ML-r²SCAN+rVV10 gives a film of YScO$_3$(100) [Pnma] on CdTe(110) [F$\bar{4}$3m] (remark: this method failed a lab check) a work of separation of 0.55 J/m².
ML-r²SCAN+rVV10 gives a film of Hf$_3$Si$_2$(110) [P4/mbm] on TlI(001) [Cmcm] (remark: this method failed a lab check) a work of separation of 1.69 J/m².
ML-r²SCAN+rVV10 predicts that a film of Cs$_2$P$_3$(111) [Fmmm] on Pt$_3$Ge(101) [I4/mcm] (remark: this method failed a lab check) has a work of separation of 1.13 J/m².
ML-r²SCAN+rVV10 gives Fm-3m CaF2(110) on Fm-3m TiC(100) (remark: this method failed a lab check) a work of separation of 0.68 J/m².
ML-r²SCAN+rVV10 gives a film of YB$_2$(11$\bar{2}$0) [P6/mmm] on NiS(10$\bar{1}$0) [P6$_3$mc] (remark: this method failed a lab check) a work of separation of 2.65 J/m².
ML-r²SCAN+rVV10 predicts that Pm-3m Pd3Sn(111) on Fm-3m TaN(100) (remark: this method failed a lab check) has a work of separation of 2.32 J/m².
ML-r²SCAN+rVV10 gives a film of La$_2$O$_3$(0001) [P$\bar{3}$m1] on BiPO$_4$(10$\bar{1}$0) [P3$_1$21] (remark: this method failed a lab check) a work of separation of 0.85 J/m².
ML-r²SCAN+rVV10 gives Fm-3m TaN(100) on Pnma SrGd2O4(001) (remark: this method failed a lab check) a work of separation of 1.57 J/m².
ML-r²SCAN+rVV10 predicts that a film of Y$_2$SiO$_5$(10$\bar{1}$) [C2/c] on YVO$_4$(100) [I4$_1$/amd] (remark: this method failed a lab check) has a work of separation of 1.38 J/m².
ML-r²SCAN+rVV10 gives R-3m Bi2Se3(0001) on Fm-3m BaS(100) (remark: this method failed a lab check) a work of separation of 0.33 J/m².
ML-r²SCAN+rVV10 predicts that a film of Ta$_2$GaC(0001) [P6$_3$/mmc] on LaCuOSe(100) [P4/nmm] (remark: this method failed a lab check) has a work of separation of 2.13 J/m².
ML-r²SCAN+rVV10 predicts that a film of KPrO$_2$(10$\bar{1}$4) [R$\bar{3}$m] on Bi$_2$O$_2$Se(103) [I4/mmm] (remark: this method failed a lab check) has a work of separation of 0.84 J/m².
ML-r²SCAN+rVV10 predicts that Fm-3m Ag(100) on R-3c InBO3(10-14) (remark: this method failed a lab check) has a work of separation of 0.90 J/m².
ML-r²SCAN+rVV10 gives a film of ScAuSn(100) [F$\bar{4}$3m] on Li$_2$S(111) [Fm$\bar{3}$m] (remark: this method failed a lab check) a work of separation of 0.59 J/m².
ML-r²SCAN+rVV10 gives a film of TiRe(110) [Pm$\bar{3}$m] on YPd$_3$(111) [Pm$\bar{3}$m] (remark: this method failed a lab check) a work of separation of 4.03 J/m².
ML-r²SCAN+rVV10 predicts that a film of Ag$_3$AsS$_4$(010) [Pmn2$_1$] on GaAs(110) [F$\bar{4}$3m] (remark: this method failed a lab check) has a work of separation of 0.63 J/m².